Neural-network predictions for materials that may not exist.

Within ML-r2SCAN+rVV10, SiTeS (C2/m, #12) is found to have an estimated E_gap of 1.44 eV. Interstitial O in SrGa8B14O34 (Cm) was studied in ML-HSE06 (remark: further charges may be stable), where its (0/-1) charge transition level above the VBM equals 2.84 eV. Within ML-r2SCAN, SrLiCuGeTe4 (P31) is found to have a formation energy per atom of -0.77 eV/atom. The (100) surface of Li(NH3)I (Cmc21) was studied in ML-r2SCAN, where its E_vac − E_VBM equals 6.01 eV. Within ML-r2SCAN+rVV10, monolayer Bi2Se3 on Pt3Sn(111) is found to have an ideal work of separation (unrelaxed) of 0.83 J m⁻². TiLa12O20 (Fm-3m, #225) was studied in ML-HSE06, where its estimated E_gap equals 4.86 eV. a Cd(0001) coating on WO2(100) was studied in ML-r2SCAN+rVV10 (remark: this method failed a lab check), where its interface separation energy equals 0.89 J m⁻². Ba8Te3Se3Br2 (P-3) was studied in ML-r2SCAN+rVV10, where its estimated E_gap equals 0.00 eV. Al7Mg3AcP24 (P-42_1m, #113) was studied in ML-r2SCAN, where its optical dielectric constant equals 8.4. The (010) surface of Zr3NiN (Cmcm) was studied in ML-r2SCAN, where its E_ad of F using r²SCAN equals -3.07 eV. C10H12ClNO2 (P-1) (temperature: 300) was studied in ML-r2SCAN+rVV10, where its r2SCAN-BTE orientationally averaged lattice thermal conductivity at 300 K in the isotopically pure limit equals 1.51 W m-1 K-1. Within ML-r2SCAN, SiB4P3 (P-43m, #215) is found to have a room-temperature resistivity of 12.4 μΩ-cm. Within ML-r2SCAN, a film of crystalline Ag3Ta on amorphous ZrO2, interfacial oxygen 4.5 nm⁻² (remark: a learned potential made the glass; this method failed a lab check) is found to have an effective work function (EWF) of 4.34 eV. Within ML-r2SCAN, the NaSbS2(2-1-13) surface (R3, #146) is found to have an E_vac − E_VBM of 5.08 eV. Cu2ZnGeS4(110) on CaCN2(01-12) was studied in ML-r2SCAN+rVV10 (remark: this method failed a lab check), where its work of separation per unit area equals 0.61 J m⁻². a film of crystalline Zr3NbC4 on amorphous HfO2, interfacial oxygen 2 nm⁻² was studied in ML-r2SCAN (remark: a learned potential made the glass; this method failed a lab check), where its effective work function (EWF) equals 3.63 eV. Within ML-r2SCAN+rVV10, the (102) surface of Tb5Ga2Sb (I4/mcm) is found to have a surface energy of 1.27 J m⁻². Within ML-r2SCAN, NiMgSi2 (P2_1/m, #11) is found to have an estimated E_gap of 0.00 eV. Within ML-HSE06 + SOC, Si0.46875Ge0.5Sn0.03125/AlGaAs (50% Al) (substrate: Si0.25Ge0.75(001)) (remark: this method failed a lab check) is found to have a barrier height for holes going from Si0.46875Ge0.5Sn0.03125 to Al0.5Ga0.5As of 0.49 eV. Within ML-r2SCAN+rVV10 with HSE06 band edges, LiI(100) with a MgS(100) overlayer is found to have a barrier height for holes going from MgS to LiI of -0.01 eV. Within ML-r2SCAN, a neutral Al vacancy in AlFe5Si4 (R-3m, #166) (aluminum-rich environment) is found to have a defect formation energy of 1.98 eV. Within ML-r2SCAN, a pair of Tl_Zr and Zr_Tl antisite defects in Zr3TlC2 (P6_3/mmc, #194) (charge: 0) is found to have an antisite pair formation energy (nearby sites) of 4.93 eV. AlGaAs (12.5% Al)/ZnSeTe (18.75% Te) (substrate: ZnSe(001)) was studied in ML-HSE06 + SOC (remark: this method failed a lab check), where its barrier height for holes going from Al0.125Ga0.875As to ZnSe0.8125Te0.1875 equals 0.49 eV. Within ML-r2SCAN, VRh3 on 3C-SiC(001) is found to have an interfacial energy of 1.38 J m⁻².